Estimates for ideal, clean interfaces

a film of cubic GaP(100) on tetragonal MgAs4(100) was studied in surrogate r²SCAN+rVV10, where its interface separation energy equals 1.16 J/m².
P21/c MoO2(10-1) on Pnnm RuAs2(010) was studied in surrogate r²SCAN+rVV10 (remark: this method failed a lab check: work of separation), where its interface separation energy equals 0.93 J/m².
Within surrogate r²SCAN+rVV10, a film of antifluorite Be2C(111) on monoclinic ScTaO4(010) is found to have an interface separation energy of 1.11 J/m².
a film of cubic LiI(100) on cubic RbMnF3(100) was studied in surrogate r²SCAN+rVV10, where its interface separation energy equals 0.62 J/m².
Within surrogate r²SCAN+rVV10, a film of bcc Mo(110) on hexagonal LiPd(10-11) is found to have an interface separation energy of 3.16 J/m².
Within surrogate r²SCAN+rVV10, a film of cubic TaN(100) on hexagonal Cd(0001) is found to have an interface separation energy of 1.16 J/m².
Fm-3m ZrB12(111) on P63/mmc AuSn(0001) was studied in surrogate r²SCAN+rVV10, where its interface separation energy equals 2.43 J/m².
a film of α-Ti3SiC2(0001) on cubic GeTe(111) was studied in surrogate r²SCAN+rVV10 (remark: this method failed a lab check: work of separation), where its interface separation energy equals 3.05 J/m².